{"formula": "La8Al5Ga5W2", "sg": "C2", "xc": "ML-DFT (r2SCAN)", "E_form [eV/atom]": -0.44}
{"formula": "BiNi4Cu2AlS8", "sg": "Pc", "xc": "ML-DFT (r2SCAN)", "E_form [eV/atom]": -0.51}